Estimated by a model fitted to DFT

* ZrHfO$_4$ (Pc), (Y$_{\mathrm{Zr}}$–Zn$_{\mathrm{Zr}}$) defect complex, ordered arrangement of the alloy atoms: surrogate HSE06 (remark: shallow levels aren't counted) (-1/-3) defect level above the top of the valence band 1.5 eV
* corundum Al$_2$O$_3$ (R-3c), Mn interstitial migration, +4 charge state: surrogate r²SCAN migration barrier 3.67 eV
* InGaZnO4 (P2/m), vacancy of Ga next to a vacancy of Ga, an ordered alloy: surrogate HSE06 (remark: shallow levels aren't counted) (0/-1) defect level above the top of the valence band 1.66 eV
* anatase TiO$_2$ (I4$_1$/amd), Ti-vacancy-assisted migration of Ti-site Ca, -6 charge state: ML-r²SCAN migration barrier 2.16 eV
* zinc blende InP, (F$_{\mathrm{P}}$–Ga$_{\mathrm{P}}$) defect complex: ML-HSE06 (remark: shallow levels aren't counted) (+2/+1) defect level above the top of the valence band 0.33 eV
* rock salt MgO (Fm-3m), Cl interstitial migration, -1 charge state: ML-predicted HSE06 migration barrier 1.58 eV
* rutile GeO$_2$, (C$_{\mathrm{O}}$–Ca$_{\mathrm{Ge}}$) defect complex: ML-estimated HSE06 binding energy (Fermi level at the conduction band minimum, energy cost of separating the pair) -1.94 eV
* zinc blende ZnS (F-43m), (Hf$_{\mathrm{Zn}}$–V$_{\mathrm{S}}$) defect complex: surrogate HSE06 (remark: shallow levels aren't counted) (+4/+2) defect level above the top of the valence band 0.5 eV
* zinc blende GaAs (F-43m), (Cl$_{\mathrm{As}}$–V$_{\mathrm{As}}$) defect complex: estimated HSE06 (remark: shallow levels aren't counted) (+3/+1) defect level below the bottom of the conduction band 1.21 eV
* α-SnO, (Br$_{\mathrm{O}}$–H$_{\mathrm{i}}$) defect complex: ML-estimated HSE06 binding energy (Fermi level in the middle of the gap, energy cost of separating the pair) -0.14 eV
* monoclinic HfO$_2$ (P2$_1$/c), Y interstitial migration, +3 charge state: ML-predicted HSE06 migration barrier 2.36 eV
* sinoite (Si$_2$N$_2$O), (C$_{\mathrm{N}}$–Cu$_{\mathrm{i}}$) defect complex: surrogate HSE06 (remark: shallow levels aren't counted) (+2/+1) defect level above the top of the valence band 0.38 eV
* 4H-SiC (P6$_3$mc), P interstitial migration, neutral: estimated r²SCAN migration barrier 1.59 eV
* fluorite-type CaF$_2$ (Fm-3m), Pt interstitial migration, neutral: surrogate r²SCAN migration barrier 1.04 eV
* zinc blende GaP (F-43m), Pd interstitial migration, neutral: surrogate r²SCAN migration barrier 0.44 eV
* diamond-cubic Si (Fd-3m), C interstitial migration, -1 charge state: surrogate HSE06 migration barrier 0.62 eV